Machine-learning estimates, not calculations

[ML-predicted HSE06] baddeleyite-type HfO2, extra N atom between lattice sites and an interstitial Be atom on neighbouring sites (remark: shallow levels aren't counted): transition level for +1/-1 relative to the VBM = 3.1 eV